Estimates from a network trained on simulations for materials that may not exist:

Compound	Space group	System	Functional	Remark	Result
Ti2Al2C3	C2/m	(31-3) surface	ML-r²SCAN	-	surface energy 1.79 J/m²
InGaAs (93.75% In)/In0.8125Ga0.1875As0.1875P0.8125 interface grown on InP(110)	-	-	ML-HSE06 with spin–orbit coupling	this method failed a lab check	hole barrier from the first layer into the second 0.50 eV
Sc2Ta6Mn4Re3Ni	Amm2	(211) surface	ML-r2SCAN+rVV10	-	surface energy 2.98 J/m²
BeAl2O4(100) covered by Sb(0001)	-	-	ML-r2SCAN+rVV10 with HSE06 band edges	-	electron barrier 5.38 eV
Ga4VNi3Ce2	P-6m2	-	ML-r²SCAN	-	shear modulus 43.3 GPa
Cu2Ni3S4	P-43m	-	ML-HSE	-	predicted band gap 0.00 eV
amorphous Sn58Si17W14Al11 oxide	-	-	ML-r2SCAN with HSE06's shift	a learned potential made the glass; this method failed a lab check	predicted Tauc gap 3.56 eV
amorphous Ga0.14As0.34Se0.52	-	-	ML-r2SCAN+D3	a learned potential made the glass	formation energy -0.19 eV/atom
amorphous Si0.64Al0.21B0.15O1.82	-	-	ML-r²SCAN	a learned potential made the glass	static dielectric constant 4.24
Mo3MgCs4O12	Cc	-	ML-r2SCAN+U	without LO-TO splitting	top optical phonon 950 cm⁻¹
W3Ta5La4CsO28	P1	-	ML-r²SCAN	without LO-TO splitting	top optical phonon 972 cm⁻¹
Sr3Mg3Sn8	Immm	-	ML-r²SCAN	-	predicted band gap 0.00 eV